# Properties predicted by machine learning for real and hypothetical materials

Calculations on Zr$_{5}$As$_{10}$Se$_{14}$S$_{21}$ (Fddd) with ML-r2SCAN and r2SCAN+rVV10 yield an ion-clamped dielectric constant of 6.23. Calculations on Cr$_{3}$Sn$_{3}$As$_{2}$P$_{4}$O$_{24}$ (P-1) with ML-r2SCAN+U+rVV10 yield a compression modulus of 109 GPa. With ML-HSE06 hybrid DFT, we obtain for the (101) surface of K4BaV2S8 (Ibam) (from the bulk band edges) a valence band maximum below the vacuum level of 5.51 eV. Calculations on the (311) surface plane of Rb$_{2}$S (Fm-3m) with ML-r2SCAN+rVV10 yield a valence band maximum below the vacuum level of 2.86 eV. With ML-r2SCAN meta-GGA, we obtain for Hf2Ru5GeB2 (P4/mbm) a plasma frequency ω$_{p}$ of 3.30 eV. With ML-r2SCAN with hybrid band edges, we obtain for a-Hf$_{0.8}$Y$_{0.2}$O$_{1.63}$N$_{0.18}$ on a 4H-SiC substrate (remark: a learned potential made the glass; this method failed a lab check) a conduction band discontinuity (Hf$_{0.8}$Y$_{0.2}$O$_{1.63}$N$_{0.18}$ relative to 4H-SiC) of 0.53 eV. With ML-r2SCAN meta-GGA, we obtain for an amorphous SiO$_{2}$/HfO$_{2}$ stack with an oxide layer whose cations are 50% silver and 50% scandium (remark: a learned potential made the glass; this method failed a lab check; the HfO2 is largely crystalline) a threshold-voltage change (ΔV$_{TH}$) of -0.736 V. Calculations on P21/c La2Si2O7(011) on Pnna SnWO4(010) with ML-r2SCAN+rVV10 with HSE06 band edges yield a barrier height for holes going from La$_{2}$Si$_{2}$O$_{7}$ to SnWO$_{4}$ of -1.62 eV.